Estimated by a model fitted to DFT

formula	functional	remark	work of separation [J m-2]
ScGe2 (021) (Cmcm)/ZnSe (110) (F-43m) interface	ML-predicted r2SCAN+rVV10	this method failed a lab check: work of separation	1.01
Co3O4 (110) (Fd-3m)/Sr2Nb2O7 (010) (Cmc2_1) interface	ML-predicted r2SCAN+rVV10	-	1.24
CdZnTe2 (112) (P-4m2) [zincblende (110)]/CrSi2 (10-10) (P6_222) interface	ML-predicted r2SCAN+rVV10	-	1.5
Pm-3n Nb3Ge(100) on R-3m RbDyO2(10-14)	ML-predicted r2SCAN+rVV10	this method failed a lab check: work of separation	1.68